Estimates from a network trained on simulations (not calculations).

formula  symmetry  functional  remark  result
SmFeGe<sub>3</sub>  P6<sub>3</sub>/mmc, No. 194  ML-DFT-r2SCAN  -  energy of formation -0.40 eV/atom
MgI<sub>2</sub>(01-11) [P-3m1]/MgSe(100) [Fm-3m]  -  ML-r²SCAN+rVV10  this method failed a lab check  work of separation 0.36 J/m²
BaCa<sub>3</sub>PrB<sub>2</sub>HF<sub>18</sub>  P-1, No. 2  ML-DFT-r2SCAN  -  energy of formation -3.70 eV/atom
Ca<sub>2</sub>MgAs<sub>2</sub>  P2<sub>1</sub>, No. 4  ML-HSEsol  -  electronic permittivity 7.64
Sc<sub>5</sub>Sn<sub>3</sub>/SiGe(110) Schottky junction  -  ML-r²SCAN with HSE06 band edges  this method failed a lab check  electron barrier 0.50 eV
KTl<sub>2</sub>MoCl<sub>8</sub>  P2/m, No. 10  ML-DFT-HSE06  -  estimated band gap 0.29 eV
a-Te<sub>0.71</sub>Sb<sub>0.17</sub>Ga<sub>0.12</sub>  -  ML-r²SCAN+rVV10  a learned potential made the glass  density 5.68 g/cm³
SrHf<sub>0.5</sub>Zr<sub>0.5</sub>O<sub>3</sub>/Pb<sub>0.5</sub>Ba<sub>0.5</sub>SnO<sub>3</sub> heterojunction, strained to Ba<sub>0.5</sub>Sr<sub>0.5</sub>Hf<sub>0.75</sub>Ti<sub>0.25</sub>O<sub>3</sub> (001)  -  an ML model of a dielectric-dependent hybrid + spin-orbit coupling  this method failed a lab check  electron barrier from the first layer into the second -2.68 eV
PmYU<sub>2</sub>P<sub>4</sub>  P2/m, No. 10  ML-DFT-r2SCAN  -  bulk modulus 89 GPa
Ba<sub>2</sub>SrBr<sub>8</sub>  C2/m, No. 12  ML-DFT-r2SCAN  without LO-TO splitting  top optical phonon 179 cm-1
NaLi<sub>3</sub>Mg<sub>4</sub>U<sub>2</sub>S<sub>10</sub>  P3m1, No. 156  ML-DFT-r2SCAN  -  hole mass 8.0 m_e
ThP2O7  R-3  ML-DFT-r2SCAN  -  mean electron mass 9.4 m_e